These calculated values have been blurred a little, so none is exact

approximate HSE06 gives Zn occupying one Si site paired with interstitial Fe at nearest-neighbour distance in diamond cubic Si in Fd-3m (remark: at or just beyond a band edge in HSE06) a +1/0 thermodynamic level (from VBM) of 0.19 eV.